Estimates from a network trained on simulations (not first-principles results):

Cu (111) coating on AlF$_{3}$ (10−10) / ML-r2SCAN+rVV10 with HSE06 band edges / n-type Schottky barrier 2.50 eV
CuMn4S8 (F-43m), (210) surface / ML-r2SCAN+rVV10 / E$_{vac}$ − E$_{F}$ 5.63 eV